compound & method & remark & work of separation [J/m²] \\
\hline
CrSI homobilayer & ML-r²SCAN+rVV10 & this method failed a lab check & 0.253 \\
bilayer of LaAgP2Se6 & ML-r²SCAN+rVV10 & this method failed a lab check & 0.261 \\
PbBi$_2$Te$_2$S$_2$ homobilayer & ML-r²SCAN+rVV10 & this method failed a lab check & 0.291 \\
Nb$_2$AgSe$_4$ homobilayer & ML-r²SCAN+rVV10 & this method failed a lab check & 0.413 \\
Sb$_2$Se$_2$O homobilayer & ML-r²SCAN+rVV10 & this method failed a lab check & 0.327 \\
NbS$_2$I$_2$ homobilayer & ML-r²SCAN+rVV10 & this method failed a lab check & 0.225 \\
TaOsSe$_4$ homobilayer & ML-r²SCAN+rVV10 & this method failed a lab check & 0.356 \\
Cd(OH)$_2$ homobilayer & ML-r²SCAN+rVV10 & this method failed a lab check & 0.549 \\